# Estimates from a network trained on simulations for materials that may not exist (not first-principles results)

Hf2TaSn2 (P4/mbm) | ML-GGA-PBEsol | estimated energy band gap: 0.0 eV
Li3Al5 (R-3m, rhombohedral) | ML-r²SCAN | shear modulus of elasticity: 35 GPa